Estimated by a model fitted to DFT

compound; functional; remark; interfacial work of separation [J/m^2]
Fm-3m NdTe(100) on I41/amd WB(001); surrogate r2SCAN+rVV10; -; 2.02
Ba2Nb5O9 (001) (P4/mmm) grown on SiC (110) (F-43m); surrogate r2SCAN+rVV10; this method failed a lab check: work of separation; 2.01
Ir3Ge7 (100) (Im-3m) grown on Ca (100) (Fm-3m); surrogate r2SCAN+rVV10; -; 2.35
Fddd TiSi2(111) on P63/mmc MoS2(0001); surrogate r2SCAN+rVV10; this method failed a lab check: work of separation; 0.38
CuZn (110) on orthorhombic perovskite-structured NaTaO3 (001); surrogate r2SCAN+rVV10; this method failed a lab check: a work of adhesion's change between two substrates; 0.78
Pmn21 TaIrTe4(001) on Fd-3m Bi2Ir2O7(111); surrogate r2SCAN+rVV10; -; 0.95
Pm-3m TmAu(110) on P63/mmc BaNiO3(10-10); surrogate r2SCAN+rVV10; this method failed a lab check: work of separation; 3.08
ThIr5 (0001) (P6/mmm) grown on CoSi (111) (P2_13); surrogate r2SCAN+rVV10; -; 4.71
Pm-3m LiTl(111) on Fm-3m MgO(100); surrogate r2SCAN+rVV10; this method failed a lab check: work of separation; 0.72
R-3m Bi3Se4(0001) on I4/m Ti5Te4(110); surrogate r2SCAN+rVV10; -; 0.67
Pt2Si3 (0001) (P6_3/mmc) grown on SiC2N4 (110) (Pn-3m); surrogate r2SCAN+rVV10; this method failed a lab check: work of separation; 0.8
BaSe (100) (Fm-3m) grown on CuBS2 (110) (I-42d); surrogate r2SCAN+rVV10; -; 0.47
Zr2Se (010) (Pnnm) grown on InSe (0001) (P-6m2); surrogate r2SCAN+rVV10; this method failed a lab check: work of separation; 1.69
La (111) on β-NaFeO2-structured LiGaO2 (100); surrogate r2SCAN+rVV10; this method failed a lab check: a work of adhesion's change between two substrates; 2.43
P63/mmc Ti(10-10) on Pm-3m SrMg(100); surrogate r2SCAN+rVV10; -; 2.26
MoP (10-10) (P-6m2) grown on WN (10-10) (P-6m2); surrogate r2SCAN+rVV10; -; 1
I41/amd YSi2(101) on P-3m1 BaMg2Bi2(10-11); surrogate r2SCAN+rVV10; this method failed a lab check: work of separation; 0.95
P4132 Nb3Al2C(100) on I4/m Nb4N5(001); surrogate r2SCAN+rVV10; -; 3.46
I4/m Nb21S8(100) on Pm-3m Ni3Si(100); surrogate r2SCAN+rVV10; -; 4.2
Fm-3m DyH2(111) on Pm-3m Sc3InN(100); surrogate r2SCAN+rVV10; -; 1.66
ThN (100) (Fm-3m) grown on BiVO4 (010) (C2/c); surrogate r2SCAN+rVV10; this method failed a lab check: work of separation; 2.47
Hf3Al3C5 (0001) (P6_3/mmc) grown on PrBr3 (10-10) (P6_3/m); surrogate r2SCAN+rVV10; this method failed a lab check: work of separation; 0.73
Al (100) (Fm-3m) grown on NbIr (101) (P4/mmm); surrogate r2SCAN+rVV10; -; 3.84
Y3Ge5 (010) (Fdd2) grown on In (101) (I4/mmm); surrogate r2SCAN+rVV10; -; 1.26
PtSn2 (111) (Fm-3m) grown on CdS (10-10) (P6_3mc); surrogate r2SCAN+rVV10; this method failed a lab check: work of separation; 0.64
Ta5B6 (010) (Cmmm) grown on WS2 (0001) (P6_3/mmc); surrogate r2SCAN+rVV10; this method failed a lab check: work of separation; 0.39
CsAuCl3 (112) (I4/mmm) grown on Cs2SnCl6 (110) (Fm-3m); surrogate r2SCAN+rVV10; -; 0.19
LaS (100) (Fm-3m) grown on AlB2 (0001) (P6/mmm); surrogate r2SCAN+rVV10; -; 2.36
Nb3Ge (100) (Pm-3n) grown on TiRe (100) (Pm-3m); surrogate r2SCAN+rVV10; -; 5.78
Mg (10-10) (P6_3/mmc) grown on BaI2 (001) (Pnma); surrogate r2SCAN+rVV10; this method failed a lab check: work of separation; 0.35
Al (100) (Fm-3m) grown on MnBi (10-10) (P6_3/mmc); surrogate r2SCAN+rVV10; -; 1.13
Mo (110) on litharge-structured PbO (001); surrogate r2SCAN+rVV10; this method failed a lab check: a work of adhesion's change between two substrates; 0.96